Estimated by a model fitted to DFT

| Compound | Symmetry | System | Theory | Remark | Result |
|---|---|---|---|---|---|
| HfZrO4 | Pc | Fe_Zr substitution next to a P atom occupying an O site, an ordered alloy | surrogate HSE06 | shallow levels aren't counted | ε(+5/+4) − E_V 1.51 eV |
| zinc-blende InP | F-43m | Ga_P-H_i pair | ML-predicted HSE06 | - | energy released by the reaction Ga_P(-1) + H_i(+1) → Ga_P–H_i(0) 1.06 eV |
| wurtzite GaN | - | complex of substitutional P on the Ga sublattice and the Ga vacancy | surrogate HSE06 | - | charge-neutral pair binding energy 5.27 eV |
| diamond cubic Si | Fd-3m | F on Si's site next to interstitial vanadium (V, which isn't a vacancy) | estimated HSE06 | - | Eb for (F_Si–vanadium_i)^+ formed from F_Si^0 + vanadium_i^+ (isolated defects minus complex) 2.05 eV |